Ga2BiS4 [P4/nnc, No. 126] | ML-r2SCAN and r2SCAN+rVV10 | electronic permittivity: 6.43
V5S12 [C2] | ML-r2SCAN+U and HSE06 | electronic permittivity: 8.3
MoCu9Ti12Mg3Sm6O48 [P21/c, No. 14] | ML-r2SCAN and HSE06 | electronic permittivity: 5.04
Mn3ZrSrGe4O14 [P4/nbm, No. 125] | ML-HSE06 | electronic permittivity: 3.51
SnVO3 [P41, No. 76] | ML-HSE06 | electronic permittivity: 5.56
Mn3GeOs2F18 [C2/m, No. 12] | ML-HSE06 | electronic permittivity: 2.41
SrMg(CO3)2 [P-1] | ML-r2SCAN+U and HSE06 | electronic permittivity: 2.57
GaZn2AgO4 [I-42m, No. 121] | ML-r2SCAN and r2SCAN+rVV10 | electronic permittivity: 4.74
TlAgGeSe4 [I-4, No. 82] | ML-HSE06 | electronic permittivity: 8.1
TiZr2Ba3O9 [P-3m1, No. 164] | ML-r2SCAN | electronic permittivity: 4.88
MoBi2YSe5O [P3m1, No. 156] | ML-r2SCAN and r2SCAN+rVV10 | electronic permittivity: 12.2
indium antimonate [P21/c, No. 14] | ML-HSE06 | electronic permittivity: 3.97